# Machine-learning estimates for known or invented materials (not calculations)

According to ML-r2SCAN+U, SrCaO3 in P63mc has an average ħω_LO of 52.7 meV.

At the ML-r2SCAN+U level, Zr2BiCrO6 in Cmc21 shows a bulk modulus of elasticity of 134 GPa.

At the ML-r2SCAN shifted to the HSE06 gap level, AlSbO3 in P21/m shows a predicted offset of the absorption onset above the band gap of 0.544 eV.

At the ML-DFT (r2SCAN) level, NaAg2Os2F15 in I4/mcm shows an energy separation to the next valence band of the same spin of 0.005 eV.